At the ML-r2SCAN level, Ni11Ir (space group P4/nmm) shows a predicted E$_g$ of 0.00 eV.
According to ML-r2SCAN, Zr$_4$Ta$_4$N$_{11}$ (space group P$\bar{1}$, No. 2) has a predicted E$_g$ of 0.00 eV.